## Ca<sub>5</sub>Sb<sub>3</sub>MoP<sub>3</sub>O in C2, T/K = 300
ML-r²SCAN results
constant-volume heat capacity: 1.53 MJ/(m³ K)

## Sr<sub>10</sub>Ge<sub>9</sub>RuS<sub>6</sub>O<sub>24</sub> in I4/mcm, T/K = 300
ML-r²SCAN results
constant-volume heat capacity: 2.13 MJ/(m³ K)

## RhSbS4 in Imma, at 300 K
ML-r²SCAN results
constant-volume heat capacity: 1.74 MJ/(m³ K)

## Tb3U3Sb8Au6 in I-43d, at 300 K
ML-r²SCAN results
constant-volume heat capacity: 1.63 MJ/(m³ K)

## ZrOF in P4<sub>1</sub>2<sub>1</sub>2, T/K = 300
ML-r2SCAN+U results
constant-volume heat capacity: 2.68 MJ/(m³ K)

## NaAg<sub>2</sub>ClF<sub>2</sub> in C2/c, T/K = 300
ML-r²SCAN results
constant-volume heat capacity: 2.30 MJ/(m³ K)

## Li<sub>3</sub>MoO<sub>3</sub>F<sub>3</sub> in R3, T/K = 300
ML-r²SCAN results
constant-volume heat capacity: 2.96 MJ/(m³ K)

## Sr3Al2WO9 in P-3m1, at 300 K
ML-r²SCAN results
constant-volume heat capacity: 2.75 MJ/(m³ K)

## Li<sub>2</sub>CuO<sub>2</sub> in Immm, T/K = 300
ML-r²SCAN results
constant-volume heat capacity: 3.20 MJ/(m³ K)

## CaCTeO<sub>5</sub> in Pbca, T/K = 300
ML-r²SCAN results
constant-volume heat capacity: 2.17 MJ/(m³ K)

## Pb<sub>2</sub>Ti<sub>4</sub>O<sub>9</sub>F<sub>2</sub> in C2/m, T/K = 300
ML-r²SCAN results
constant-volume heat capacity: 2.59 MJ/(m³ K)

## SrCaMgP2 in Cmc21, at 300 K
ML-r2SCAN+rVV10 results
constant-volume heat capacity: 1.54 MJ/(m³ K)